Estimated by a model fitted to DFT

| compound | functional | remark | work of separation per unit area [J/m2] |
|---|---|---|---|
| Pm-3m CuAu3(100) on P43212 ZnP2(001) | ML-r2SCAN+rVV10 | this method failed a lab check: work of separation | 1.6 |